- non-crystalline 51.5SiO2–16.6Ta2O5–25.8TiO2–6.1Al2O3 (mol%): an ML model of a learned potential density 3.86 g/cm³
- a-SiTaO$_{x}$ (Si:Ta = 82:18): an ML model of a learned potential density 3.07 g/cm³
- a-Pb–Si–S (29 at.% Pb, 18 at.% Si and 53 at.% S): an ML model of a learned potential density 3.86 g/cm³
- amorphous Si60Ta34Mg6 oxide: an ML model of a learned potential density 3.94 g/cm³
- amorphous Ta53Si47 oxynitride with 27% N: an ML model of a learned potential density 5.27 g/cm³
- amorphous Sr51Si32Al17 oxide: an ML model of a learned potential density 3.65 g/cm³
- a-SiMgO$_{x}$ (Si:Mg = 98:2): an ML model of a learned potential density 2.18 g/cm³
- a-As–Te–Se (17 at.% As, 14 at.% Te and 69 at.% Se): an ML model of a learned potential density 4.46 g/cm³